crystalline Zr3TiC4 on amorphous Al2O3 by ML-r2SCAN meta-GGA (remark: a learned potential made the glass) => rigid work of separation 1.9 J/m²
bilayer PtI4O12 by ML-r2SCAN+rVV10 (remark: this method failed a lab check) => work of separation 0.74 J/m²
monolayer MoSe2 in contact with Mg(10-10) by ML-r2SCAN+rVV10 with HSE06 band edges (remark: this method failed a lab check) => electron Schottky barrier 0.5 eV
Sc2ZrRhNi4 [P4/mmm, #123] by ML-r2SCAN meta-GGA => heat of formation -0.5 eV atom⁻¹